Rough figures, taken from calculations and perturbed at random

[approximate HSE06 hybrid DFT] 4H-SiC in P63mc, O–Al defect pair (O(C)–Al(Si)): complex binding energy (Al(Si)′ + O(C)^•• → (Al(Si)-O(C))^•, energy released on pairing) = 1.84 eV
[approximate HSE06 hybrid DFT] α-Al2O3 in R-3c, H–Ga defect pair (H(i)–Ga(Al)): complex binding energy (EF at the VBM, energy released on pairing) = 0.23 eV
[approximate HSE06 hybrid DFT] α-quartz SiO2 in P3221, S on O's site next to interstitial H: complex binding energy (S(O)^× + H(i)^• → (S(O)-H(i))^•, energy released on pairing) = 0.34 eV
[approximate HSE06 hybrid DFT] m-HfO2, vacancy–La defect pair (Va(O)–La(Hf)): complex binding energy (La(Hf)′ + Va(O)^•• → (La(Hf)-Va(O))^•, energy released on pairing) = 1.55 eV
[approximate HSE06 hybrid DFT] HfZrO4 in Pc, C on O's site next to W on Hf's site, an ordered alloy (remark: the host may rearrange around C_O–W_Hf(+6); C_O–W_Hf(+6) may not be converged; the host may rearrange around C_O(+4)): complex binding energy (C(O)^•••• + W(Hf)^•• → (C(O)-W(Hf))^••••••, energy released on pairing) = 0.35 eV
[approximate HSE06 hybrid DFT] m-ZrO2, Si–N defect pair (Si(Zr)–N(O)) (remark: N_O–Si_Zr(+4) has rearranged away from the named sites): complex binding energy (N(O)^•••• + Si(Zr)^× → (N(O)-Si(Zr))^••••, energy released on pairing) = 2.15 eV
[approximate HSE06 hybrid DFT] β-Ga2O3 in C2/m, Hf–Ge defect pair (Hf(Ga)–Ge(Ga)): complex binding energy (Ge(Ga)^• + Hf(Ga)^• → (Ge(Ga)-Hf(Ga))^••, energy released on pairing) = -0.55 eV
[approximate HSE06 hybrid DFT] Si, Si–In defect pair (Si(i)–In(Si)): complex binding energy (In(Si)′ + Si(i)^•• → (In(Si)-Si(i))^•, energy released on pairing) = 1.13 eV
[approximate HSE06 hybrid DFT] zinc-blende GaAs in F-43m, Cu on Ga's site next to In on Ga's site: complex binding energy (neutral defects, energy released on pairing) = -0.04 eV
[approximate HSE06 hybrid DFT] GaN, H–Mg defect pair (H(i)–Mg(Ga)): complex binding energy (Mg(Ga)′ + H(i)^• → (Mg(Ga)-H(i))^×, energy released on pairing) = 1.16 eV
[approximate HSE06 hybrid DFT] AlN, Li–C defect pair (Li(Al)–C(N)) (remark: C_N–Li_Al can rearrange into a lower defect): complex binding energy (EF at the CBM, energy released on pairing) = -1.84 eV
[approximate HSE06 hybrid DFT] Ge, Si–Bi defect pair (Si(Ge)–Bi(Ge)): complex binding energy (Bi(Ge)^• + Si(Ge)^× → (Bi(Ge)-Si(Ge))^•, energy released on pairing) = 0.11 eV